Estimated by a model fitted to DFT

| Crystal | Method | Work of separation W_sep [J/m2] |
|---|---|---|
| hexagonal YCu5(10-10) on cubic ZrB12(100) | ML-r2SCAN+rVV10 | 3.57 |
| Im-3m Li(111) on P63/mmc Dy(10-11) | ML-r2SCAN+rVV10 | 1.35 |